The ML-estimated stiffness coefficient C12 of VNi is of order 138 GPa. Note that the room-temperature ML-estimated volume per atom of K₃Cu₂AgF₈ is 14.66 Å³. In addition, the ML-estimated Young's modulus of ONbTaTiZrN₅ is 330 GPa. Caption: Y₂ZnO₄ unit cell. ML-estimated high-frequency dielectric constant: 3.35.